Surrogate-model predictions

| Formula | Theory | Remark | Ideal work of separation (W_sep) [J/m²] |
|---|---|---|---|
| Pm-3m VTc(110) on Pnma NiSi(001) | ML-estimated r²SCAN+rVV10 | - | 4.19 |
| film of Pnma Ru2Si (010) on Im-3m K (100) | ML-estimated r²SCAN+rVV10 | - | 1.27 |
| film of P63/mmc Nb4AlC3 (0001) on R-3 CrBr3 (0001) | ML-estimated r²SCAN+rVV10 | this method failed a lab check: work of separation | 0.74 |
| film of Cmc21 ZrGeTe4 (010) on F-43m GaP (110) | ML-estimated r²SCAN+rVV10 | - | 0.36 |
| Pm-3m KMgF3(100) on P4/nmm LaCuOS(102) | ML-estimated r²SCAN+rVV10 | - | 0.91 |
| film of Fm-3m ErSb (100) on P63/mmc LiO (10-12) | ML-estimated r²SCAN+rVV10 | this method failed a lab check: work of separation | 2.51 |
| film of R-3m Y2C (10-14) on I4/mmm TiAl3 (112) | ML-estimated r²SCAN+rVV10 | - | 2.16 |
| Im-3m V(111) on Pnma Co2Si(101) | ML-estimated r²SCAN+rVV10 | - | 5.31 |
| film of P-3m1 Ni2In3 (10-10) on Fddd InOF (100) | ML-estimated r²SCAN+rVV10 | this method failed a lab check: work of separation | 1.79 |
| film of Pm-3m HfRu (110) on P63/mmc Hf (0001) | ML-estimated r²SCAN+rVV10 | - | 4.2 |
| film of Pnma PdSi (011) on C2/c Nb2O5 (100) | ML-estimated r²SCAN+rVV10 | this method failed a lab check: work of separation | 1.11 |
| film of I4/mmm WSi2 (001) on Fd-3m LaMg2 (110) | ML-estimated r²SCAN+rVV10 | - | 2.84 |
| P6/mmm SrAg5(0001) on P4/nmm InBi(102) | ML-estimated r²SCAN+rVV10 | - | 1.27 |
| Fm-3m HfB12(100) on Pm-3m LaAlO3(100) | ML-estimated r²SCAN+rVV10 | this method failed a lab check: work of separation | 2.36 |
| Fm-3m LaMg3(111) on F-43m ScPtSb(110) | ML-estimated r²SCAN+rVV10 | this method failed a lab check: work of separation | 2.13 |
| Fm-3m AcH2(111) on P63/mmc Mg(0001) | ML-estimated r²SCAN+rVV10 | - | 1.09 |